ML estimates (not calculations)

ML-r2SCAN meta-GGA run on tetragonal BaGa5CoNiAu2 (space group I-42m) finished: ħω_p = 3.7 eV
ML-r2SCAN meta-GGA run on tetragonal W3Mo4 (space group I4/mmm) finished: ħω_p = 7.5 eV
ML-r2SCAN meta-GGA run on cubic Nb3Tc6Si2 (space group Im-3m) finished: ħω_p = 3.3 eV
ML-r2SCAN meta-GGA run on tetragonal Y3ScMg6 (space group I4/m) finished: ħω_p = 2.8 eV
ML-r2SCAN meta-GGA run on tetragonal URhGa5 (space group P4/mmm) finished: ħω_p = 3.3 eV
ML-r2SCAN meta-GGA run on hexagonal YIrPtAl (space group P-62m) finished: ħω_p = 4.0 eV
ML-r2SCAN meta-GGA run on Nd3Ta2N6 (space group I4/mmm) finished: r2SCAN plasma frequency = 2.9 eV
ML-r2SCAN meta-GGA run on rhombohedral Ba2Au17 (space group R-3m) finished: ħω_p = 4.1 eV
ML-r2SCAN meta-GGA run on rhombohedral Mg2Cu2Zn (space group R-3) finished: ħω_p = 6.4 eV
ML-r2SCAN meta-GGA run on orthorhombic VNbPt2 (space group Cmmm) finished: ħω_p = 4.9 eV
ML-r2SCAN meta-GGA run on orthorhombic BaCu4Te2 (space group Cmmm) finished: ħω_p = 3.4 eV
ML-r2SCAN meta-GGA run on hexagonal NbMoRh6 (space group P-6m2) finished: ħω_p = 4.9 eV